Machine-learning estimates, not calculations

Pm-3m AuZn(100) on P63/mmc AuSn(0001) was studied in ML-predicted r²SCAN+rVV10, where its work of separation equals 2.27 J/m². a film of D03 Fe3Si(111) on body-centered cubic Nb(100) was studied in ML-predicted r²SCAN+rVV10, where its work of separation equals 4.77 J/m². the Zr(0001)/SrVO3(110) (cubic perovskite type) interface was studied in ML-predicted r²SCAN+rVV10 (remark: this method has passed no lab check, and failed one on pairs that react), where its work of separation equals 3.1 J/m². Within ML-predicted r²SCAN+rVV10, a film of orthorhombic ScGe(001) on corundum-type Cr2O3(01-12) (remark: this method failed a lab check: work of separation) is found to have a work of separation of 2.39 J/m². a film of B2 HoHg(110) on tetragonal LaCuOSe(100) was studied in ML-predicted r²SCAN+rVV10 (remark: this method failed a lab check: work of separation), where its work of separation equals 1.69 J/m². a film of tetragonal Hf3Ge2(111) on tetragonal K2MgH4(001) was studied in ML-predicted r²SCAN+rVV10 (remark: this method failed a lab check: work of separation), where its work of separation equals 0.71 J/m². a film of orthorhombic perovskite NdScO3(101) on cubic CdS(100) was studied in ML-predicted r²SCAN+rVV10, where its work of separation equals 1.35 J/m². Within ML-predicted r²SCAN+rVV10, a film of fcc Cu(110) on cubic Nb3Pt(110) is found to have a work of separation of 4.34 J/m². Within ML-predicted r²SCAN+rVV10, a film of Fe2P-type Pd2Si(10-10) on cubic SrS(100) (remark: this method failed a lab check: work of separation) is found to have a work of separation of 0.96 J/m². Within ML-predicted r²SCAN+rVV10, the Ca(111)/IrO2(110) (rutile type) interface (remark: this method has passed no lab check, and failed one on pairs that react) is found to have a work of separation of 4.51 J/m². Ca(001) on LaAlO3(11−20) (rhombohedral perovskite structure) was studied in ML-predicted r²SCAN+rVV10 (remark: this method failed a lab check: a work of adhesion's change between two substrates), where its work of separation equals 1.11 J/m². Within ML-predicted r²SCAN+rVV10, a film of hexagonal Ru(10-10) on tetragonal Mo5Ge3(110) is found to have a work of separation of 4.79 J/m². Fm-3m PbTe(100) on P63mc AlN(10-10) was studied in ML-predicted r²SCAN+rVV10, where its work of separation equals 0.81 J/m². a film of cubic SrPd2(100) on cubic Na2S(111) was studied in ML-predicted r²SCAN+rVV10 (remark: this method failed a lab check: work of separation), where its work of separation equals 0.85 J/m². Within ML-predicted r²SCAN+rVV10, a film of full-Heusler Co2MnSn(100) on cubic BaSnO3(100) (remark: this method failed a lab check: work of separation) is found to have a work of separation of 3.09 J/m². Within ML-predicted r²SCAN+rVV10, Al(001) on MoSi-ended Mo3Si(001) (A15 structure) (remark: this method has passed no lab check, and failed one on pairs that react) is found to have a work of separation of 2.96 J/m². the Ir(111)/V-terminated SrVO3(001) (cubic perovskite type) interface was studied in ML-predicted r²SCAN+rVV10 (remark: this method has passed no lab check, and failed one on pairs that react), where its work of separation equals 1.76 J/m². a film of fcc Cu(110) on body-centered cubic Nb(100) was studied in ML-predicted r²SCAN+rVV10, where its work of separation equals 3.81 J/m². Within ML-predicted r²SCAN+rVV10, a film of hexagonal CrSi2(10-10) on cubic ScPtSb(110) is found to have a work of separation of 2.98 J/m². Within ML-predicted r²SCAN+rVV10, a film of NiAs-type RhTe(10-10) on Nowotny–Juza LiZnN(100) (remark: this method failed a lab check: work of separation) is found to have a work of separation of 0.9 J/m². a film of hexagonal Pd2Ge(10-10) on hexagonal Ru(0001) was studied in ML-predicted r²SCAN+rVV10, where its work of separation equals 3.6 J/m². Within ML-predicted r²SCAN+rVV10, a film of cubic CoSi(100) on hexagonal Hf(10-10) is found to have a work of separation of 4.05 J/m². Within ML-predicted r²SCAN+rVV10, Cmcm FeAl6(001) on P6/mmm SrPd5(10-10) is found to have a work of separation of 4.42 J/m². Within ML-predicted r²SCAN+rVV10, Cmc21 Si2N2O(010) on I4/mmm Li2CN2(101) is found to have a work of separation of 1.66 J/m². Within ML-predicted r²SCAN+rVV10, a film of orthorhombic Sr2SnS4(100) on rhombohedral RbHoO2(10-14) is found to have a work of separation of 0.66 J/m². a film of monoclinic Mg3P2O8(011) on antifluorite K2S(110) was studied in ML-predicted r²SCAN+rVV10, where its work of separation equals 0.52 J/m². the Re(0001)/Sr-terminated SrMoO3(001) (cubic perovskite type) interface was studied in ML-predicted r²SCAN+rVV10 (remark: this method has passed no lab check, and failed one on pairs that react), where its work of separation equals 1.33 J/m². P-3m1 ZrTe2(0001) on Pm-3m MgPd(100) was studied in ML-predicted r²SCAN+rVV10, where its work of separation equals 1.3 J/m². a film of cubic Ca(100) on rhombohedral NaInS2(10-14) was studied in ML-predicted r²SCAN+rVV10 (remark: this method failed a lab check: work of separation), where its work of separation equals 2.34 J/m². Within ML-predicted r²SCAN+rVV10, Fd-3m YNi2(110) on Fm-3m ScB12(110) is found to have a work of separation of 4.73 J/m². Within ML-predicted r²SCAN+rVV10, the Rh(111)/W2C(111) (ζ-Fe2N type) interface (remark: this method has passed no lab check, and failed one on pairs that react) is found to have a work of separation of 4.45 J/m². Within ML-predicted r²SCAN+rVV10, In(101) on Nb2C(01−12) (anti-CdI2 structure) (remark: this method has passed no lab check, and failed one on pairs that react) is found to have a work of separation of 2.62 J/m².